# Properties predicted by machine learning for real and hypothetical materials (not calculations)

Within ML-r²SCAN, La9Zr3GaNi5 (space group Immm) is found to have a predicted band gap of 0.00 eV. Within ML-r2SCAN+U, Sr2GaUO6 (space group P1) is found to have a predicted band gap of 2.57 eV.